Within ML-r²SCAN+rVV10, amorphous La<sub>19</sub>Si<sub>81</sub> (density 2.413 g/cm³) (remark: a learned potential made the glass) is found to have an E of 92 GPa.
Within ML-r²SCAN, the (11-23) facet of RuCs<sub>2</sub>Te<sub>3</sub>O<sub>12</sub> (R-3m, No. 166) is found to have a γ<sub>surf</sub> of 0.9 J/m^2.